# Values estimated by a neural network for materials that may not exist (not simulated directly)

Sr2FeRh in R3m, (0001) surface by ML-r²SCAN -> surface energy 0.30 J/m²
TiN(100) contact to single-layer HfSe$_2$ by ML-r2SCAN+rVV10 with HSE06 band edges (remark: this method failed a lab check) -> electron barrier 0.14 eV
GeSe(100)/CaWO$_4$(001) heterostructure by ML-r2SCAN+rVV10 with HSE06 band edges -> valence offset (film less substrate) 3.63 eV
CuBe in No. 129 by ML-r²SCAN -> estimated band gap 0.00 eV
Zn$_3$BeTe$_4$ in No. 121, vacant Zn site (VZn) by ML-r2SCAN+rVV10 with HSE06 band edges (remark: further charges may be stable) -> transition level above valence band (0/-1) 0.22 eV
Hg$_{36}$H$_{42}$O$_2$ in No. 2 by ML-HSE06 -> estimated band gap 0.21 eV
Be$_3$Ca deposited on HfO$_2$ by ML-r²SCAN (remark: a learned potential made the glass) -> unrelaxed work of separation 2.78 J/m²
TaC2O6 in P-1 by ML-r2SCAN+rVV10 -> hole mass 3.3 m_e